README: all listed values are machine-learned estimates of what the stated method would give and should not be cited as calculations or measurements. Some random noise has been added.

System: an extra Sc atom between lattice sites as a nearest neighbour of the Zn interstitial in SiGe, ordered as zinc blende (the real alloy is random); functional: ML-HSE06; neutral-state binding energy: 0.9 eV.
In this work, the complex binding energy (sum of the two neutral formation energies minus that of the neutral pair) for Mg at a site normally held by Si and one Ca atom in place of a host Si atom on neighbouring sites in silicon at the ML-HSE06 level is 2.4 eV.
With ML-r2SCAN, the minimum segregation energy (interface minus semiconductor interior, at the most favourable site) for an interface between TaC and Si(001) containing interstitial Pd (remark: an idealized interface) is -1.6 eV.
For W at an interstitial site sitting between the RhSi (FeSi type) film and the Si(110) surface (remark: an idealized interface), the ML-r2SCAN dopant segregation energy (best interface site relative to the semiconductor interior, negative if the interface is preferred) is about -2.2 eV.
The relaxed separation energy per unit area obtained with ML-r2SCAN for Ag(001)/WO2(111) (tugarinovite structure) with B at 4.6 atoms per nm² between film and substrate (remark: not checked against measurements) is about 1.3 J/m².
For a film of Zn(0001) on V-ended V3Si(111) (A15 structure) with S at 10.6 atoms per nm² at the interface (remark: not checked against measurements), the relaxed work of separation (cost per unit area of detaching the film, with the impurity on the more favourable face) expected from ML-r2SCAN is about 0.44 J/m2.
Density functional theory with ML-r2SCAN puts the relaxed work of adhesion for the interface between Ru(0001) and TiSi2(010) (C54 structure) containing C at an areal density of 8.6 nm^-2 (remark: not checked against measurements) at 3.4 J/m².
The ML-r2SCAN functional places the solute segregation energy (energy with the dopant at its preferred interface site less that with it in the semiconductor) for Zr5Ge3 on Si(110) with one Al atom in place of a host Si atom at the interface (remark: an idealized interface) at about -1.05 eV.
As for the nearest-neighbour pair of the Be-on-Al substitution and In substituting for Al in θ-Al2O3, the defect-pair binding energy (all species neutral, positive for attraction) with ML-HSE06 comes out at 1.05 eV.
Checked the ML-r2SCAN relaxed work of separation (cost per unit area of detaching the film, with the impurity on the more favourable face) for Au(111) bonded to TiN(110) (rock salt structure) with Cr at 0.45 monolayer coverage in between (remark: not checked against measurements) and got about 2.8 J/m2.
Applied to Cu(001) on MnP-type NiSi(011) with B at a dose of 1.1e15 cm^-2 trapped beneath the film (remark: not checked against measurements), ML-r2SCAN gives the impurity-modified work of separation as 2.5 J/m2.
Based on ML-r2SCAN+rVV10, the relaxed separation energy per unit area for an overlayer of Ru(0001) on TiSi2(010) (C54 structure) with C impurities at 1.4e15 cm⁻² at the buried interface (remark: this method has passed no lab check, and failed one on pairs that react) is estimated at about 3.48 J/m².
For monolayer MoS2 containing Cu on the Mo sublattice and one W atom adsorbed on the sheet as nearest neighbours (remark: all defects neutral), we find the ML-HSE06 pair binding energy to be 5.8 eV.
Checked the ML-r2SCAN best-site segregation energy (interface minus semiconductor interior) for substitutional Sb where Hf5Ge3 (Mn5Si3 type) meets SiGe(110) (remark: an idealized interface) and got -0.94 eV.
The interfacial segregation energy that ML-r2SCAN assigns to the S interstitial sitting between the La4Rh3 film and the Si(111) surface (remark: an idealized interface) is about -2.36 eV.
The ML-HSE06 result for the binding energy (energy released when two neutral defects form a neutral pair) of a pair of adjacent defects in WSe2 (P63/mmc) comprising one N atom in place of a host Se atom and Bi occupying one Se site is 0.92 eV.
